# A fitted model's guesses for possibly hypothetical materials (not simulated directly)

We ran an ML model of a dielectric-dependent hybrid with spin–orbit coupling on LaScO3/PbSnO3 on LaScO3(001) (remark: this method failed a lab check) and found that its conduction band offset Ec(PbSnO3) − Ec(LaScO3) is -2.56 eV.
When bismuth at the lead position (BiPb) in lead potassium sulfate (No. 166) is calculated with ML-r²SCAN with HSE06 band edges (remark: further charges may be stable), the ε(0/1+) − Ev is 4.14 eV.
We ran ML-r²SCAN+D4 on W3MoSn6 (P6322) and found that its E_form is 0.25 eV per atom.
When Na2PtCu (P21/m) is calculated with ML-r2SCAN, the E_form is -0.09 eV per atom.
We ran ML-r²SCAN+rVV10 on a (0001) slab of Cs2NaSb (No. 194) and found that its ionization energy is 1.73 eV.
When the (0001) surface of Nb6Mo2Ga (P-3m1) is calculated with ML-RPBE, the RPBE adsorption energy of H is -0.68 eV.
We ran ML-r2SCAN on CrGa (Pmma) and found that its estimated band gap is 0.00 eV.
We ran ML-r²SCAN+rVV10 on P32H26F10Ru2O4 (P-1) and found that its estimated band gap is 2.59 eV.
We ran ML-r²SCAN+rVV10 with HSE06 band edges on the 3C-Ag(100)/rhombohedral ZnTiO3(0001) contact (remark: this method failed a lab check) and found that its n-type Schottky barrier height is 1.66 eV.
We ran ML-r2SCAN on LiAcOTe (No. 129) (remark: without LO-TO splitting) and found that its highest-frequency Γ mode without LO–TO splitting is 464 cm^-1.
We ran ML-HSE06 on Ba3NbZnSbO9 (P-3m1) and found that its estimated band gap is 4.58 eV.
When ZnCd5In2Se5O4 (P63mc) is calculated with ML-GW (G0W0 from r²SCAN), the estimated band gap is 1.18 eV.